Estimated by a model fitted to DFT

## α-Al2O3 (R-3c), As on Al's site next to Fe on Al's site
surrogate DFT-HSE06 results
pairing energy (As_Al[0] + Fe_Al[-] → (As_Al-Fe_Al)[-], isolated defects minus complex): 0.25 eV

## bixbyite In2O3 (Ia-3), indium-site gallium complexed with indium-site beryllium
estimated DFT-HSE06 results
pairing energy (neutral pair from neutral constituents, isolated defects minus complex): 0.12 eV

## 4H-SiC, oxygen in an interstitial position complexed with beryllium in an interstitial position
ML-estimated DFT-HSE06 results
pairing energy (Be_i[0] + O_i[0] → (Be_i-O_i)[0], isolated defects minus complex): 2.09 eV

## o-HfO2 (Pca21), nickel in an interstitial position complexed with hafnium-site strontium
ML-DFT-HSE06 results
pairing energy (Sr_Hf[2-] + Ni_i[+] → (Sr_Hf-Ni_i)[-], isolated defects minus complex): 0.73 eV

## 2H-WSe2, selenium-site tellurium complexed with tungsten-site iron
ML-DFT-HSE06 results
pairing energy (Fe_W[0] + Te_Se[0] → (Fe_W-Te_Se)[0], isolated defects minus complex): 0.05 eV

## zinc-blende ZnSe, selenium-site nitrogen complexed with zinc-site hafnium
ML-DFT-HSE06 results
pairing energy (Hf_Zn[2+] + N_Se[-] → (Hf_Zn-N_Se)[+], isolated defects minus complex): 1.19 eV

## wurtzite AlN, nitrogen vacancy complexed with nitrogen-site chlorine
estimated DFT-HSE06 results
pairing energy (neutral pair from neutral constituents, isolated defects minus complex): 2.34 eV

## diamond (C), chromium in an interstitial position complexed with a substitutional beryllium impurity
ML-predicted DFT-HSE06 results
pairing energy (Be_C[2-] + Cr_i[+] → (Be_C-Cr_i)[-], isolated defects minus complex): 3.57 eV

## α-quartz GeO2, chromium in an interstitial position complexed with a germanium vacancy
ML-DFT-HSE06 results
pairing energy (Fermi energy at the conduction band edge, isolated defects minus complex): 3.7 eV

## monoclinic Ga2O3, gallium-site titanium complexed with gallium-site silver
estimated DFT-HSE06 results
pairing energy (Ag_Ga[0] + Ti_Ga[+] → (Ag_Ga-Ti_Ga)[+], isolated defects minus complex): 0.29 eV

## HfZrO4 (Pc), Ga on Zr's site next to S on O's site, an ordered alloy
surrogate DFT-HSE06 results
pairing energy (neutral pair from neutral constituents, isolated defects minus complex): 2 eV

## rock-salt MgO, chlorine in an interstitial position complexed with oxygen-site arsenic
surrogate DFT-HSE06 results
pairing energy (As_O[-] + Cl_i[+] → (As_O-Cl_i)[0], isolated defects minus complex): 1.73 eV

## wurtzite GaN, lithium in an interstitial position complexed with gallium-site germanium
estimated DFT-HSE06 results
pairing energy (Ge_Ga[+] + Li_i[+] + 2 e⁻ → (Ge_Ga-Li_i)[0], isolated defects minus complex): -0.47 eV

## c-Si, chromium in an interstitial position complexed with a substitutional oxygen impurity
ML-estimated DFT-HSE06 results
pairing energy (O_Si[0] + Cr_i[+] → (O_Si-Cr_i)[+], isolated defects minus complex): 1.35 eV

## beta-Si3N4 (P63/m), Na on Si's site next to interstitial vanadium (V, which isn't a vacancy)
ML-DFT-HSE06 results
pairing energy (Na_Si[3-] + vanadium_i[0] → (Na_Si-vanadium_i)[3-], isolated defects minus complex): 0.9 eV

## h-BN (P63/mmc), C on B's site next to F on N's site
ML-DFT-HSE06 results
pairing energy (neutral pair from neutral constituents, isolated defects minus complex): 1.63 eV

## diamond-cubic Ge, substitutional tellurium impurity complexed with a substitutional sulfur impurity
ML-predicted DFT-HSE06 results
pairing energy (S_Ge[0] + Te_Ge[2+] → (S_Ge-Te_Ge)[2+], isolated defects minus complex): 1.47 eV

## cuprite Cu2O, copper-site scandium complexed with copper-site carbon
ML-estimated DFT-HSE06 results
pairing energy (Fermi energy at the conduction band edge, isolated defects minus complex): 0.36 eV

## InGaZnO4 (P2/m), Hf on In's site next to Si on Ga's site, an ordered alloy
surrogate DFT-HSE06 results
pairing energy (neutral pair from neutral constituents, isolated defects minus complex): -0.13 eV

## zinc-blende GaAs (F-43m), Mg on Ga's site next to Na on Ga's site
ML-predicted DFT-HSE06 results
pairing energy (Fermi energy at the valence band edge, isolated defects minus complex): 0.33 eV

## zinc-blende CdTe (F-43m), C on Cd's site next to interstitial Mn
ML-estimated DFT-HSE06 results
pairing energy (C_Cd[0] + Mn_i[0] → (C_Cd-Mn_i)[0], isolated defects minus complex): 0.98 eV

## ZrSiO4 (I41/amd), zirconium-site zinc complexed with zirconium-site germanium
estimated DFT-HSE06 results
pairing energy (Ge_Zr[0] + Zn_Zr[2-] → (Ge_Zr-Zn_Zr)[2-], isolated defects minus complex): 0.18 eV

## zinc-blende SiGe (F-43m), As on Si's site next to interstitial Ni, an ordered alloy
ML-estimated DFT-HSE06 results
pairing energy (Fermi energy at the conduction band edge, isolated defects minus complex): 0.08 eV

## baddeleyite (ZrO2), zirconium-site silicon complexed with zirconium-site sodium
surrogate DFT-HSE06 results
pairing energy (Fermi level at the host's own trapped hole's level, isolated defects minus complex): 0.72 eV

## zinc-blende GaP, phosphorus-site selenium complexed with gallium-site aluminum
estimated DFT-HSE06 results
pairing energy (Fermi energy at mid-gap, isolated defects minus complex): 0.02 eV

## cubic InP (F-43m), indium-site antimony complexed with indium-site cadmium
ML-predicted DFT-HSE06 results
pairing energy (neutral pair from neutral constituents, isolated defects minus complex): 1.7 eV

## alpha-quartz SiO2 (P3221), Se on O's site next to Y on Si's site
estimated DFT-HSE06 results
pairing energy (Fermi energy at the conduction band edge, isolated defects minus complex): 0.46 eV

## tungstenite (WS2) (P63/mmc), tungsten-site rhenium complexed with tungsten-site beryllium
surrogate DFT-HSE06 results
pairing energy (Be_W[2-] + Re_W[+] → (Be_W-Re_W)[-], isolated defects minus complex): 1.03 eV

## HfSiO4 (I41/amd), Zr on Hf's site next to interstitial Cu
estimated DFT-HSE06 results
pairing energy (neutral pair from neutral constituents, isolated defects minus complex): 0.98 eV

## cubic Y2O3 (Ia-3), yttrium-site niobium complexed with yttrium-site aluminum
estimated DFT-HSE06 results
pairing energy (neutral pair from neutral constituents, isolated defects minus complex): 0.3 eV

## Si2N2O (Cmc21), hydrogen in an interstitial position complexed with silicon-site titanium
ML-estimated DFT-HSE06 results
pairing energy (Ti_Si[0] + H_i[+] → (Ti_Si-H_i)[+], isolated defects minus complex): 0.33 eV

## cubic BAs (F-43m), boron-site tin complexed with boron-site tin
surrogate DFT-HSE06 results
pairing energy (Sn_B[+] + Sn_B[+] → (Sn_B-Sn_B)[2+], isolated defects minus complex): -0.81 eV